Predictions of a model fitted to DFT for possibly hypothetical materials (not simulated directly).

VNi2Ge [Ama2] by ML-DFT (r2SCAN) → Im ε_inter at ħω = 2 eV 27.9
Sr3Ag4Ga2 [C2/m] by ML-DFT (r2SCAN) → Im ε_inter at ħω = 2 eV 13.4
Y2BeHfN [P4/mmm] by ML-DFT (r2SCAN) → Im ε_inter at ħω = 2 eV 14.8
HfNi5Ge [P4/mmm] by ML-DFT (r2SCAN) → Im ε_inter at ħω = 2 eV 33.8